crystal, theory, energy per unit interface area [J/m²]
CaBi2/4H-SiC(000-1) Schottky contact, ML-DFT (r2SCAN), 1.39
TiNi2Ga/GaSb(110) Schottky contact, ML-DFT (r2SCAN), 0.78
Rh2Si/Ga2AsP(001) Schottky contact, ML-DFT (r2SCAN), 0.97
Ni3Sb/BAs(001) Schottky contact, ML-DFT (r2SCAN), 0.71
MgRh on GaP(001), ML-DFT (r2SCAN), 0.08
YIn3/c-BN(110) Schottky contact, ML-DFT (r2SCAN), 3.09
Er/6H-SiC(000-1) Schottky contact, ML-DFT (r2SCAN), 0.80
HfNi2Ga/Si(100) Schottky contact, ML-DFT (r2SCAN), 0.36
Ni4B3/GaN(0001) Schottky contact, ML-DFT (r2SCAN), 1.76
TiSb2 on AlAs(110), ML-DFT (r2SCAN), 1.05
AuPb3/6H-SiC(0001) Schottky contact, ML-DFT (r2SCAN), 1.80
PtIn2/ZnO(0001) Schottky contact, ML-DFT (r2SCAN), 1.24
Pd3Sn on ZnO(10-10), ML-DFT (r2SCAN), 1.29
Ni2B/InGaP2(110) Schottky contact, ML-DFT (r2SCAN), 1.01
Mg2Er/Cd2SeTe(001) Schottky contact, ML-DFT (r2SCAN), -1.32
ScPd/InGaAs2(001) Schottky contact, ML-DFT (r2SCAN), -0.07
RhO2/GaAs(110) Schottky contact, ML-DFT (r2SCAN), -2.88
Hf2Pd/ZnSe(110) Schottky contact, ML-DFT (r2SCAN), 0.24
IrGa/InAs(110) Schottky contact, ML-DFT (r2SCAN), 0.74
Pd5B2/β-Ga2O3(001) Schottky contact, ML-DFT (r2SCAN), 1.29
RuAl on 6H-SiC(000-1), ML-DFT (r2SCAN), 2.00
Ta2Ni on ZnS(110), ML-DFT (r2SCAN), 0.81
Pt5Ga3/InAs(110) Schottky contact, ML-DFT (r2SCAN), 0.58
TiRe/AlGaN2(0001) Schottky contact, ML-DFT (r2SCAN), 1.06
ScPd3/Ga2AsP(001) Schottky contact, ML-DFT (r2SCAN), 0.38
NbCr2/AlN(000-1) Schottky contact, ML-DFT (r2SCAN), 2.73
Mo2N/ZnSe(001) Schottky contact, ML-DFT (r2SCAN), 1.18
Tm on AlP(001), ML-DFT (r2SCAN), -1.81
Pt2Si/InAlP2(001) Schottky contact, ML-DFT (r2SCAN), 0.71
Ni2In3 on ZnO(000-1), ML-DFT (r2SCAN), 1.12
HfGa2/GaP(100) Schottky contact, ML-DFT (r2SCAN), 0.81
Zr3Si2 on SiGe(110), ML-DFT (r2SCAN), 0.84